ML-r²SCAN gives Sr3Cr on amorphous SiO2 (remark: a learned potential made the glass; this method failed a lab check) an effective work function (EWF) of 2.94 eV.